Estimated by a model fitted to DFT

When Fm-3m Pt(111) on Cmc21 Si2N2O(100) is calculated with surrogate r2SCAN+rVV10 (remark: this method failed a lab check: work of separation), the work of separation is 2.38 J m-2.